Estimated by a model fitted to DFT

When the Fe_{i}-C_{S} associate in 2H-molybdenum(IV) sulfide is calculated with ML-estimated HSE06, the binding energy (positive if they attract) (C_S(-1) + Fe_i(+1) → C_S–Fe_i(0)) is 1.92 eV. We ran ML-estimated HSE06 on the S_{N}-F_{N} associate in wurtzite gallium(III) nitride (P6_3mc) and found that its binding energy (positive if they attract) (F_N(+2) + S_N(+1) → F_N–S_N(+3)) is -0.79 eV. When Ca on Zn's site next to W on Zn's site in zinc-blende ZnS (F-43m) is calculated with surrogate HSE06, the binding energy (positive if they attract) (Ca_Zn(0) + W_Zn(+1) → Ca_Zn–W_Zn(+1)) is 0.15 eV. We ran ML-HSE06 on the Cu_{i}-Mg_{Al} associate in rhombohedral lanthanum aluminum oxide and found that its binding energy (positive if they attract) (Mg_Al(-1) + Cu_i(+3) → Mg_Al–Cu_i(+2)) is 0.77 eV.